Calculated results with some random noise added

C on O's site next to interstitial Li in monoclinic HfO2 (space group P21/c) was studied in approximate hybrid DFT (HSE06), where its Eb for neutral defects (positive = bound) equals 3.18 eV.
Within approximate hybrid DFT (HSE06), B on C's site next to a vacancy of Si in 4H-SiC (space group P63mc) (remark: B_C–v_Si(0) can rearrange into a lower defect; B_C–v_Si(-1) can rearrange into a lower defect; B_C–v_Si can rearrange into a lower defect) is found to have a (0/−1) level's depth below the conduction band minimum of 1.68 eV.